Surrogate-model predictions

monoclinic hafnia (space group P2<sub>1</sub>/c), interstitial B diffusion, monoclinic, singly negative / surrogate DFT-r2SCAN / migration barrier 1.73 eV
4H-silicon carbide, vacancy-Sb pair (V<sub>C</sub>–Sb<sub>Si</sub>) / ML-predicted DFT-HSE06 / binding energy of the complex for neutral defects (energy released on pairing) 2.97 eV